CsK₂TbV₂O₈ (01-11) surface [P-3m1, #164], from the bulk band edges | ML-HSE (remark: 4f levels left out) | ionization potential: 6.51 eV
K₆MnTe₄ (10-10) surface [P6₃mc, #186], from the bulk band edges | ML-HSE | ionization potential: 3.40 eV
SnTe [Cmc21], (010) surface, from the bulk band edges | ML-HSE | ionization potential: 4.45 eV
TlAlTe₂ (01-12) surface [R-3m, #166], from the bulk band edges | ML-HSE | ionization potential: 4.87 eV
TaRuP (110) surface [F-43m, #216], from the bulk band edges | ML-r²SCAN | ionization potential: 4.30 eV
Mg₃FeHg₃Se₇S (11-1) surface [P1, #1], from the bulk band edges | ML-r²SCAN | ionization potential: 5.89 eV
Sc₂Te₃ (scandium(III) telluride) [Cc, #9], (33-1) facet, from the bulk band edges | ML-r²SCAN | ionization potential: 5.02 eV
Rb₃PdF₇ (110) surface [P4/mbm, #127], from the bulk band edges | ML-HSE | ionization potential: 7.47 eV
KSnCr(PO₄)₂ (-111) surface [P-1, #2], from the bulk band edges | ML-r²SCAN+U | ionization potential: 6.10 eV
SiO₂ (silica) [P2₁/c, #14], (110) facet, from the bulk band edges | ML-HSE | ionization potential: 10.30 eV
MgSiP₂ (magnesium silicon phosphide) [R-3m, #166], (01-15) facet, from the bulk band edges | ML-r²SCAN | ionization potential: 4.94 eV
melilite-type Na₂ZnV₂O₇ (103) surface, from the bulk band edges | ML-HSE | ionization potential: 7.89 eV
pyrochlore Lu₂Pt₂O₇ (100) surface, from the bulk band edges | ML-HSE | ionization potential: 5.47 eV
GdNiO₃ (gadolinium nickelate) [P-1, #2], (001) facet, from the bulk band edges | ML-r²SCAN+U | ionization potential: 5.70 eV
NaSrGaF6 [P212121], (001) surface, from the bulk band edges | ML-r²SCAN | ionization potential: 8.37 eV
Li₄Al₂₀O₃₁ (401) surface [C222₁, #20], from the bulk band edges | ML-r²SCAN | ionization potential: 5.25 eV